Estimates, from a fitted model

Columns: ML-estimated refractive index; ML-estimated forbidden gap [electron volts]; ML-estimated bulk modulus K [GPa]
Ge$_{1.8}$Pd$_{0.2}$N$_2$O: 2.03 2.93 88
LiZnF3: 1.47 7.84 79
MgTeO$_4$: 1.88 3.92 154
Co$_{0.98}$Ni$_{0.02}$P$_2$O$_6$ (space group No. 61): 1.64 4.08 65
NiCS$_3$: 2.68 1.69 36.8
LaSr$_2$SbO$_6$: 1.93 4.04 127
K$_2$Mn$_2$S$_{2.97}$Se$_{0.03}$O$_{12}$: 1.56 5.53 41.5
NbMn$_2$Cs$_2$Br$_{11}$: 1.90 2.58 12.1
CuCrTe$_2$: 3.77 0.19 52
Lu3In5O12: 1.99 3.67 168
HfSb2S7: 3.00 1.61 28.1
Hf$_4$BrN$_5$: 2.62 2.90 155
BiH$_2$BrO$_2$: 2.10 3.31 34.9
F$_2$: 1.41 6.13 4.01
Al$_2$SiO$_{3.98}$F$_{2.02}$H$_{0.09}$: 1.59 9.07 159
Fe$_2$AgSb$_{0.8}$Nb$_{0.2}$O$_6$: 2.40 2.01 174